Output of a DFT surrogate for known or invented materials (not first-principles results):

[ML-r²SCAN] SrMn2BeSiAs4 [P2_1, No. 4]: static dielectric constant = 16.6
[ML-r²SCAN] KTaMoSN3 [P2, No. 3]: static dielectric constant = 16.4
[ML-r²SCAN and r²SCAN+rVV10] Ba2IClF2 [P4mm]: static dielectric constant = 8.3
[ML-r²SCAN] SrWMoO7 [R3m, No. 160]: static dielectric constant = 10.0
[ML-r²SCAN] Sr2MgZrTe5 [Cmc2_1, No. 36]: static dielectric constant = 29.4
[ML-r²SCAN+rVV10] Li3Ag3As2Se8 [Pmn2_1, No. 31]: static dielectric constant = 9.4
[ML-r²SCAN] KTlRe2O8 [P-1]: static dielectric constant = 8.3
[ML-r²SCAN+U, with HSE06's ε∞] SrCuTiVO6 [P2_1, No. 4]: static dielectric constant = 62.6
[ML-r²SCAN+U+rVV10 and HSE06] V2MoWSe4S2O2 [P-6m2, No. 187]: static dielectric constant = 12.5
[ML-r²SCANh] AgHgAlTe3 [Cc]: static dielectric constant = 12.8
[ML-r²SCAN+rVV10 and HSE06] KGdSnSe4 [P2_1, No. 4]: static dielectric constant = 10.2
[ML-r²SCAN] (KrF2)2·HF [Cm, No. 8]: static dielectric constant = 6.09
[ML-r²SCAN] Rb3BiO3 [I-43m, No. 217]: static dielectric constant = 6.8
[ML-r²SCAN] Y2CrSO3 [Pm, No. 6]: static dielectric constant = 16.3
[ML-r²SCAN, with HSE06's ε∞] Na4MnO4 [P-1, No. 2]: static dielectric constant = 7.2
[ML-r²SCAN] SrReH9 [Cmcm, No. 63]: static dielectric constant = 10.1